Ta12WO33(010) (C2, #5) by ML-DFT-r2SCAN -> ionisation energy 6.71 eV
Ca6Ga2O9(2-1-12) (P-31m, #162) by ML-DFT-r2SCAN -> ionisation energy 4.43 eV
MgGaBO4(110) (I-4, #82) by ML-DFT-r2SCAN -> ionisation energy 7.12 eV
Ca4SnO6(11-20) (R-3c, #167) by ML-DFT-r2SCAN -> ionisation energy 4.76 eV
Sn3GeBr8 (R-3m), (01-18) surface by ML-r²SCAN+D4 -> ionisation energy 6.12 eV
TeSO4F4(110) (I4_1md, #109) by ML-DFT-r2SCAN -> ionisation energy 9.08 eV
CaHgO2(01-12) (R-3m, #166) by ML-DFT-r2SCAN -> ionisation energy 5.50 eV
TiNp2O7(001) (P-1, #2) by ML-DFT-r2SCAN -> ionisation energy 6.20 eV
PrY3O6(111) (Ia-3, #206) by ML-DFT-r2SCAN (remark: 4f levels left out) -> ionisation energy 5.47 eV
LaY15O24(001) (C2, #5) by ML-DFT-r2SCAN -> ionisation energy 4.92 eV
BaRaUNO3(112) (I4_1/amd, #141) by ML-r²SCAN+rVV10 -> ionisation energy 2.29 eV
RuP3O9(10-2) (P-1, #2) by ML-DFT-r2SCAN -> ionisation energy 6.92 eV
IrAsSe(100) (P2_13, #198) by ML-DFT-r2SCAN -> ionisation energy 5.18 eV
ErSbO4 (P-1), (01-1) surface by ML-r²SCAN+U (remark: 4f levels left out) -> ionisation energy 6.75 eV
In2TeSe4(310) (I4/m, #87) by ML-r²SCAN+rVV10 -> ionisation energy 5.84 eV
Ba2Pb(AsO4)2(10-11) (R-3m, #166) by ML-DFT-PBEsol -> ionisation energy 5.01 eV
FeAsO4(110) (I4_1md, #109) by ML-r²SCAN+U -> ionisation energy 7.93 eV
MgS (R3m), (11-20) surface by ML-r²SCAN+rVV10 -> ionisation energy 6.74 eV
BaSr3O4F4(210) (Pnma, #62) by ML-DFT-r2SCAN -> ionisation energy 4.33 eV
KVO3 (C2/c), (100) surface by ML-r²SCAN+rVV10 -> ionisation energy 5.73 eV
Bi2MnSnS6(021) (P2_1/c, #14) by ML-DFT-r2SCAN -> ionisation energy 5.41 eV
RbLiZrSe3(10-1) (P2_1/m, #11) by ML-r²SCAN+rVV10 -> ionisation energy 3.75 eV
Mg2NBr(11-26) (R-3m, #166) by ML-DFT-r2SCAN -> ionisation energy 4.90 eV
NaCoPtO4(120) (Pmmn, #59) by ML-DFT-r2SCAN -> ionisation energy 4.52 eV
BaZrGe2O7(100) (C2, #5) by ML-DFT-r2SCAN -> ionisation energy 6.89 eV
Cs2ZrGe3O9(12-30) (P6_3/m, #176) by ML-r²SCAN+rVV10 -> ionisation energy 5.94 eV
CH2BrF(101) (P2_1, #4) by ML-r²SCAN+rVV10 -> ionisation energy 7.24 eV
SiO2 (Im-3m), (310) surface by ML-DFT-r2SCAN -> ionisation energy 7.67 eV
C6H8Ag2N4O6S(010) (P-1, #2) by ML-r²SCAN+rVV10 -> ionisation energy 5.62 eV
Mg2HgZnS4(001) (I-4, #82) by ML-DFT-r2SCAN -> ionisation energy 6.38 eV
C2H4O2SeS(010) (Pc, #7) by ML-r²SCAN+rVV10 -> ionisation energy 5.66 eV
K2Ag4Te2Se(100) (C2/m, #12) by ML-r²SCAN+rVV10 -> ionisation energy 3.77 eV